- Pd9InBi2 [C2], (100) surface: ML-DFT-PBEsol surface energy σ 1.28 J m⁻²